Surrogate-model predictions

## I41/amd Sn(110) on Pnma Sb2Se3(100)
ML-predicted r²SCAN+rVV10 results
remark: this method failed a lab check: work of separation
separation work: 0.38 J/m²

## Sb(0001) (R-3m) covered by Ta<sub>3</sub>S<sub>2</sub>(010) (Aem2)
ML-predicted r²SCAN+rVV10 results
separation work: 0.27 J/m²

## ScNbO<sub>4</sub>(010) (P2/c) covered by BAs(110) (F-43m)
ML-predicted r²SCAN+rVV10 results
separation work: 0.46 J/m²

## WSi<sub>2</sub>(001) (I4/mmm) covered by LaPb<sub>3</sub>(100) (Pm-3m)
ML-predicted r²SCAN+rVV10 results
separation work: 2.14 J/m²